Estimated by a model fitted to DFT

Task: estimate the ML-estimated HSE06 result for interstitial vanadium diffusion in hafnium oxide (HfO2) [P2_1/c, monoclinic] (monoclinic, +2 charge state).
Answer: migration barrier 2.93 eV

Q: What does surrogate HSE06 give for a pair made of C-site Pd and K at an interstitial site in zinc blende silicon carbide?
A: The association energy (isolated defects minus complex) for Pd_C⁰ + K_i⁺¹ ⇌ (Pd_C-K_i)⁺¹ is 0.46 eV.

Q: What does ML-r2SCAN give for interstitial In diffusion in zinc selenide (ZnSe) [F-43m, cubic] (zinc-blende, +1 charge state)?
A: The migration barrier is 0.94 eV.

Task: estimate the ML-HSE06 result for a pair made of Ga at a substitutional site and vanadium at a substitutional site in c-silicon.
Answer: association energy (isolated defects minus complex) for Ga_Si⁻¹ + vanadium_Si⁺¹ ⇌ (Ga_Si-vanadium_Si)⁰ 0.86 eV

Task: estimate the surrogate HSE06 result for Br on C's site next to Ga on C's site in C [Fd-3m].
Answer: association energy (isolated defects minus complex) for neutral pair from neutral constituents 4.68 eV

Q: What does ML-HSE06 give for a pair made of Sn at a substitutional site and Te at a substitutional site in diamond-cubic germanium [Fd-3m, cubic]?
A: The association energy (isolated defects minus complex) for Fermi level at the valence band maximum is 0.06 eV.

Task: estimate the ML-estimated HSE06 result for a pair made of Si-site Ca and antisite O on the N sublattice in disilicon dinitride oxide (Si2N2O) [Cmc2_1, orthorhombic] (remark: shallow levels aren't counted).
Answer: transition level ε(−1/−3) measured from the VBM 6.24 eV

Q: What does estimated HSE06 give for a pair made of Ge-site Hf and Ge-site Ti in α-quartz germanium dioxide [P3_121, trigonal]?
A: The association energy (isolated defects minus complex) for Hf_Ge⁰ + Ti_Ge⁺¹ ⇌ (Hf_Ge-Ti_Ge)⁺¹ is 0.39 eV.

Q: What does ML-HSE06 give for Ti on Al's site next to interstitial Ni in wurtzite AlN [P63mc]?
A: The association energy (isolated defects minus complex) for Ti_Al⁻¹ + Ni_i⁰ ⇌ (Ti_Al-Ni_i)⁻¹ is 0.68 eV.

Task: estimate the estimated HSE06 result for a pair made of Al-site Ta and an Al vacancy in theta-alumina (remark: shallow levels aren't counted).
Answer: transition level ε(−1/−2) measured from the VBM 5.49 eV

Task: estimate the estimated HSE06 result for a pair made of Hf-site Re and H at an interstitial site in hafnium silicate (HfSiO4) [I4_1/amd, tetragonal] (remark: shallow levels aren't counted).
Answer: transition level ε(+3/+2) measured from the VBM 1.9 eV

Q: What does surrogate HSE06 give for a pair made of Cr at an interstitial site and Na at an interstitial site in α-quartz silica (remark: shallow levels aren't counted)?
A: The transition level ε(+2/+1) measured from the VBM is 3.46 eV.